Estimates for ideal, clean interfaces

| Formula | Theory | Remark | Work of separation [J m-2] |
|---|---|---|---|
| face-centered cubic gold(100)/face-centered cubic rhodium(100) | ML-r2SCAN+rVV10 | - | 3.53 |
| hexagonal Ti₂InN(0001)/tetragonal molybdenum disilicide (001) | ML-r2SCAN+rVV10 | - | 4.54 |
| titanium nitride (001)–CuPd(110) interface | ML-r2SCAN+rVV10 | this method has passed no lab check, and failed one on pairs that react | 2.22 |
| NaCl-type terbium arsenide (100)/palmierite-type Ba₃P₂O₈(0001) | ML-r2SCAN+rVV10 | this method failed a lab check: work of separation | 0.4 |
| hexagonal Ru₇B₃(101̄0)/rhombohedral diyttrium carbide (101̄4) | ML-r2SCAN+rVV10 | - | 3.82 |
| tetragonal molybdenum dioxide (001)/cubic perovskite rubidium calcium fluoride (100) | ML-r2SCAN+rVV10 | this method failed a lab check: work of separation | 1.13 |
| cubic scandium nitride (100)/tetragonal barium titanate (100) | ML-r2SCAN+rVV10 | - | 1.41 |
| B-ended molybdenum diboride (0001)–gallium(010) interface | ML-r2SCAN+rVV10 | this method has passed no lab check, and failed one on pairs that react | 2.27 |
| cubic SrTl(110)/orthorhombic strontium carbonate (001) | ML-r2SCAN+rVV10 | this method failed a lab check: work of separation | 0.9 |
| cubic vanadium nitride (100)/half-Heusler TaRuSb(100) | ML-r2SCAN+rVV10 | this method failed a lab check: work of separation | 1.67 |
| face-centered cubic palladium(110)/B2 PrHg(100) | ML-r2SCAN+rVV10 | - | 4.62 |
| Fm-3m Ir(111) on I-42d AgAlSe2(101) | ML-r2SCAN+rVV10 | this method failed a lab check: work of separation | 1.88 |
| rutile-type germanium dioxide (110)–calcium(111) interface | ML-r2SCAN+rVV10 | this method failed a lab check: a work of adhesion's change between two substrates | 2.68 |
| ε-Ni₃N(0001)/hexagonal Sr₃GaN₃(0001) | ML-r2SCAN+rVV10 | this method failed a lab check: work of separation | 2.14 |
| C2/m CoGe(100) on P6/mmm NbB2(11-20) | ML-r2SCAN+rVV10 | - | 3.38 |
| cubic LaRh₂(110)/orthorhombic Cu₂SnTe₃(010) | ML-r2SCAN+rVV10 | - | 1.91 |
| I4/mmm ZrAl3(001) on Pm-3m RbGeI3(100) | ML-r2SCAN+rVV10 | this method failed a lab check: work of separation | 0.81 |
| monoclinic Ni₃Sn₄(100)/cubic YZn(100) | ML-r2SCAN+rVV10 | - | 3.36 |
| W-ended ditungsten boride (001)–platinum(001) interface | ML-r2SCAN+rVV10 | this method has passed no lab check, and failed one on pairs that react | 6.7 |
| I4/mcm Ta2Si(112) on P42/mnm MoO2(101) | ML-r2SCAN+rVV10 | - | 3.72 |
| bct indium(101)/monoclinic gallium(III) sulfide (010) | ML-r2SCAN+rVV10 | this method failed a lab check: work of separation | 0.62 |
| cubic LaCd(111)/L12-ordered CuAu₃(100) | ML-r2SCAN+rVV10 | - | 3.39 |
| Fd-3m LaRu2(100) on Pm-3m HfIr3(100) | ML-r2SCAN+rVV10 | - | 4.79 |
| Pnnm CrB4(001) on I4/mmm NbGa3(101) | ML-r2SCAN+rVV10 | - | 3.68 |